Estimates, from a fitted model

For each compound: ML-estimated fundamental band gap [eV]; ML-estimated static dielectric constant; ML-estimated formation enthalpy [eV/atom]
Sn$_{2}$SbS$_{1.67}$Se$_{0.33}$I$_{3}$ is 1.57 34.9 -0.40
SmLiSe2 (space group P-3m1, trigonal) is 2.45 18.4 -1.9
Fe$_{2}$I$_{3}$ is 3.49 7.7 -0.36
GdLuO$_{3}$ is 5.77 23.1 -3.8
In0.8Ga1.2AgS3.5 is 2.49 9.4 -0.71
YTlBr4 is 4.06 11.5 -1.7
Ag0.2Na0.8YbS2 is 2.28 12.6 -1.8
Ag$_{2}$AlGaTe$_{4}$ is 1.69 10.1 -0.38
Zn$_{3}$Sb$_{6}$O$_{10}$I is 2.89 12.7 -1.4
sodium zirconium oxide is 5.58 14.3 -2.9
Sr$_{0.25}$SePb$_{0.75}$ is 0.84 95 -0.9
In$_{3}$(B$_{25}$C$_{4}$)$_{2}$ is 1.74 11.9 -0.05
MnZn$_{1.6}$Cd$_{0.4}$Te$_{3}$ is 1.99 10.6 -0.54
LiC$_{2}$Cl$_{3}$ is 4.54 4.38 -0.66
InP$_{0.9}$Sb$_{0.1}$ is 1.12 13.5 -0.32
GaAgTe$_{5}$Sn$_{3}$ is 0.35 63 -0.27
Li$_{2}$Mo$_{2}$BaO$_{8}$ is 4.09 8.2 -2.4
GaAs$_{0.99}$Bi$_{0.01}$ is 1.29 13.2 -0.40
Rb$_{2}$P$_{2}$SiS$_{6}$ is 2.88 8.3 -0.9
Rb2Cd(SiO3)2 is 4.96 7.2 -2.6
Zn$_{9}$In$_{2}$Se$_{6}$S$_{6}$ is 2.51 9.5 -0.9
TeAsPSe6 is 1.55 18.4 -0.06
Mg$_{3}$CdSe$_{4}$ is 3.30 7.4 -1.3
In$_{0.2}$Al$_{0.8}$As is 2.15 10.9 -0.53